{"formula": "P-3m1 CaMg2Bi2(0001) on R-3m Ba3As2O8(0001)", "xc": "ML-r2SCAN+rVV10", "remark": "this method failed a lab check", "interface separation energy [J m-2]": 0.71}
{"formula": "hexagonal Be(0001) grown on cubic GaAs(111)A, lattice match 2", "xc": "ML-r2SCAN+rVV10", "remark": "this method failed a lab check", "interface separation energy [J m-2]": 1.34}
{"formula": "I41/amd SrCu2O2(100) on F-43m SiGe(110)", "xc": "ML-r2SCAN+rVV10", "remark": "this method failed a lab check", "interface separation energy [J m-2]": 1.32}
{"formula": "tetragonal CdAs2(100) grown on hexagonal WC(10-11), lattice match 2", "xc": "ML-r2SCAN+rVV10", "remark": "this method failed a lab check", "interface separation energy [J m-2]": 2.40}
{"formula": "rhombohedral RbNdS2(10-14) grown on cubic TaN(100)", "xc": "ML-r2SCAN+rVV10", "remark": "this method failed a lab check", "interface separation energy [J m-2]": 0.86}
{"formula": "tetragonal RbAlF4(001) grown on tetragonal InPS4(100)", "xc": "ML-r2SCAN+rVV10", "remark": "this method failed a lab check", "interface separation energy [J m-2]": 0.12}
{"formula": "rhombohedral LaAlO3(01-12) grown on hexagonal HfB2(0001), lattice match 3", "xc": "ML-r2SCAN+rVV10", "remark": "this method failed a lab check", "interface separation energy [J m-2]": 2.57}
{"formula": "monoclinic HfSe3(001) grown on HfO2(001) (Pbca), lattice match 3", "xc": "ML-r2SCAN+rVV10", "remark": "this method failed a lab check", "interface separation energy [J m-2]": 0.37}
{"formula": "tetragonal Pt2Si(100) grown on monoclinic Al2O3(100)", "xc": "ML-r2SCAN+rVV10", "remark": "this method failed a lab check", "interface separation energy [J m-2]": 0.56}
{"formula": "cubic Pd(111) grown on rhombohedral Bi2Te2Se(0001)", "xc": "ML-r2SCAN+rVV10", "remark": "this method failed a lab check", "interface separation energy [J m-2]": 1.59}
{"formula": "cubic YSe(100) grown on orthorhombic Te2SO7(010)", "xc": "ML-r2SCAN+rVV10", "remark": "this method failed a lab check", "interface separation energy [J m-2]": 1.26}
{"formula": "tetragonal Sn(100) grown on orthorhombic Ag2BaSnS4(001)", "xc": "ML-r2SCAN+rVV10", "remark": "this method failed a lab check", "interface separation energy [J m-2]": 0.47}
{"formula": "orthorhombic YSi(111) grown on cubic ScPt3(100)", "xc": "ML-r2SCAN+rVV10", "remark": "this method failed a lab check", "interface separation energy [J m-2]": 4.16}
{"formula": "hexagonal TaS2(0001) grown on 4H SiC(11-20)", "xc": "ML-r2SCAN+rVV10", "remark": "this method failed a lab check", "interface separation energy [J m-2]": 0.77}
{"formula": "orthorhombic Co2Si(100) grown on rhombohedral PdCoO2(0001)", "xc": "ML-r2SCAN+rVV10", "remark": "this method failed a lab check", "interface separation energy [J m-2]": 5.27}
{"formula": "cubic Fe3O4(111) grown on orthorhombic Cu3Al(021)", "xc": "ML-r2SCAN+rVV10", "remark": "this method failed a lab check", "interface separation energy [J m-2]": 2.20}
{"formula": "cubic Pt(100) grown on tetragonal CdZnTe2(100) [zincblende (110)]", "xc": "ML-r2SCAN+rVV10", "remark": "this method failed a lab check", "interface separation energy [J m-2]": 2.26}
{"formula": "cubic NaCl(100) grown on orthorhombic Zr3AlN(001)", "xc": "ML-r2SCAN+rVV10", "remark": "this method failed a lab check", "interface separation energy [J m-2]": 0.66}
{"formula": "rhombohedral RbLaO2(10-14) grown on rhombohedral PtCoO2(0001), lattice match 2", "xc": "ML-r2SCAN+rVV10", "remark": "this method failed a lab check", "interface separation energy [J m-2]": 2.16}
{"formula": "cubic AlSb(110) grown on rhombohedral AlF3(01-12)", "xc": "ML-r2SCAN+rVV10", "remark": "this method failed a lab check", "interface separation energy [J m-2]": 0.59}
{"formula": "rhombohedral MoS2(0001) grown on cubic Si(110)", "xc": "ML-r2SCAN+rVV10", "remark": "this method failed a lab check", "interface separation energy [J m-2]": 0.41}
{"formula": "cubic Xe(110) grown on rhombohedral Al2O3(0001)", "xc": "ML-r2SCAN+rVV10", "remark": "this method failed a lab check", "interface separation energy [J m-2]": 0.22}
{"formula": "tetragonal PrOI(001) grown on tetragonal Pd4S(110), lattice match 3", "xc": "ML-r2SCAN+rVV10", "remark": "this method failed a lab check", "interface separation energy [J m-2]": 0.87}
{"formula": "tetragonal TaNi2(001) grown on cubic Cu(110), lattice match 3", "xc": "ML-r2SCAN+rVV10", "remark": "this method failed a lab check", "interface separation energy [J m-2]": 3.82}
{"formula": "Pm-3m Rb3AuO(110) on P42/nmc ZrO2(001), fit 2", "xc": "ML-r2SCAN+rVV10", "remark": "this method failed a lab check", "interface separation energy [J m-2]": 0.39}
{"formula": "Fm-3m Al(110) on Pm-3m Ca3PN(100), fit 3", "xc": "ML-r2SCAN+rVV10", "remark": "this method failed a lab check", "interface separation energy [J m-2]": 1.61}
{"formula": "tetragonal Sn(110) grown on cubic Cu(110), lattice match 2", "xc": "ML-r2SCAN+rVV10", "remark": "this method failed a lab check", "interface separation energy [J m-2]": 2.35}
{"formula": "cubic LaS(100) grown on monoclinic Ag2SiS3(001)", "xc": "ML-r2SCAN+rVV10", "remark": "this method failed a lab check", "interface separation energy [J m-2]": 1.02}
{"formula": "cubic LiCl(100) grown on orthorhombic Cu3PSe4(010)", "xc": "ML-r2SCAN+rVV10", "remark": "this method failed a lab check", "interface separation energy [J m-2]": 0.25}
{"formula": "cubic BaNbO3(111) grown on rhombohedral ZnGeO3(0001)", "xc": "ML-r2SCAN+rVV10", "remark": "this method failed a lab check", "interface separation energy [J m-2]": 2.48}
{"formula": "P21/m PbTi3O7(101) on Fm-3m Rb2O(111), fit 3", "xc": "ML-r2SCAN+rVV10", "remark": "this method failed a lab check", "interface separation energy [J m-2]": 0.81}
{"formula": "hexagonal BaAg5(10-10) grown on monoclinic Ni3Sn4(100), lattice match 2", "xc": "ML-r2SCAN+rVV10", "remark": "this method failed a lab check", "interface separation energy [J m-2]": 2.11}